TiN(001) on SnO2(110) (rutile structure) by ML-r2SCAN+rVV10 with HSE06 band edges => electron barrier -0.6 eV
Rh(111) bonded to Ca-terminated CaZrO₃(010) by ML-r2SCAN+rVV10 with HSE06 band edges => electron barrier 2.4 eV
Nb(110) bonded to PbWO₄(001) by ML-r2SCAN+rVV10 with HSE06 band edges => electron barrier 1.2 eV
CoAl(110) bonded to MgTiO₃(0001) by ML-r2SCAN+rVV10 with HSE06 band edges => electron barrier 1.9 eV
Zn(0001) bonded to WO₃(001) by ML-r2SCAN+rVV10 with HSE06 band edges => electron barrier 0.3 eV
Cu(111) bonded to brookite-structured TiO₂(001) by ML-r2SCAN+rVV10 with HSE06 band edges => electron barrier 0.5 eV
Fe(110) bonded to Zr-terminated SrZrO₃(101) by ML-r2SCAN+rVV10 with HSE06 band edges => electron barrier 1.8 eV
Pb(111) bonded to BaF₂(111) by ML-r2SCAN+rVV10 with HSE06 band edges => electron barrier 3.4 eV
Ag(111) bonded to CaTiO₃(001) by ML-r2SCAN+rVV10 with HSE06 band edges => electron barrier 0.4 eV
Sr(111) bonded to diamond-structured C(001) by ML-r2SCAN+rVV10 with HSE06 band edges => electron barrier 4.2 eV
Au(111) on NaF(001) (rock salt structure) by ML-r2SCAN+rVV10 with HSE06 band edges => electron barrier 5.0 eV
Pt(111) bonded to BeO(101̄0) by ML-r2SCAN+rVV10 with HSE06 band edges => electron barrier 6.2 eV
NiAl(110) on MgTiO3(10−14) (ilmenite structure) by ML-r2SCAN+rVV10 with HSE06 band edges => electron barrier 1.0 eV
Ag(001) bonded to 4H-structured SiC(101̄0) by ML-r2SCAN+rVV10 with HSE06 band edges => electron barrier 1.8 eV
W(110) bonded to Li₃PO₄(110) by ML-r2SCAN+rVV10 with HSE06 band edges => electron barrier 4.2 eV
NiAl(110) on NaF(001) (rock salt structure) by ML-r2SCAN+rVV10 with HSE06 band edges => electron barrier 3.3 eV
Ru(0001) bonded to Ta₃N₅(011) by ML-r2SCAN+rVV10 with HSE06 band edges => electron barrier 0.3 eV
RuAl(110) bonded to Sc₂O₃(110) by ML-r2SCAN+rVV10 with HSE06 band edges => electron barrier 2.2 eV
Pb(001) bonded to anatase-structured TiO₂(101) by ML-r2SCAN+rVV10 with HSE06 band edges => electron barrier 0.2 eV
In(101) on ZnGa2O4(001) (spinel structure) by ML-r2SCAN+rVV10 with HSE06 band edges => electron barrier 0.6 eV
Cu(111) bonded to SnO2-terminated BaSnO₃(001) by ML-r2SCAN+rVV10 with HSE06 band edges => electron barrier 0.0 eV
Ce(111) on MgO(110) (rock salt structure) by ML-r2SCAN+rVV10 with HSE06 band edges => electron barrier 2.2 eV
In(101) on Cu2O(111) (cuprite structure) by ML-r2SCAN+rVV10 with HSE06 band edges => electron barrier 0.9 eV
Mo(110) bonded to Pb-terminated PbTiO₃(100) by ML-r2SCAN+rVV10 with HSE06 band edges => electron barrier 0.7 eV
Cu(111) bonded to corundum-structured In₂O₃(0001) by ML-r2SCAN+rVV10 with HSE06 band edges => electron barrier -0.1 eV
Pt(001) bonded to HfGeO₄(112) by ML-r2SCAN+rVV10 with HSE06 band edges => electron barrier 3.3 eV
Cr(110) bonded to Sc₂Si₂O₇(110) by ML-r2SCAN+rVV10 with HSE06 band edges => electron barrier 1.6 eV
W(110) on PbWO4(101) (scheelite structure) by ML-r2SCAN+rVV10 with HSE06 band edges => electron barrier 1.6 eV
Pt₃Sn(111) bonded to Sr-terminated SrZrO₃(101) by ML-r2SCAN+rVV10 with HSE06 band edges => electron barrier 2.3 eV
Ru(0001) bonded to AlPO₄(101̄2) by ML-r2SCAN+rVV10 with HSE06 band edges => electron barrier 2.9 eV
Cu(001) bonded to LiF(001) by ML-r2SCAN+rVV10 with HSE06 band edges => electron barrier 6.2 eV
K(110) on ZnAl2O4(001) (spinel structure) by ML-r2SCAN+rVV10 with HSE06 band edges => electron barrier 1.1 eV